Estimates, from a fitted model

For each compound: ML-estimated band gap [electron-volts]; ML-estimated highest Raman-active frequency [cm⁻¹]
Rb₃Sb₂Cl₉: 2.8, 307
orthorhombic SrY₂Ti₃O₁₀ (C222, #21): 3.3, 819
orthorhombic KSrPSe₄ (Pnma, #62): 2.7, 440
YCo₃B₄O₁₂: 2.8, 1337
Li2Sn2Se5: 1.5, 333
ZnHg6Ge3TeO16: 2.7, 826
Ca2BaO2Cl2: 5.8, 464
Na₂AgSbSe₄: 1.5, 238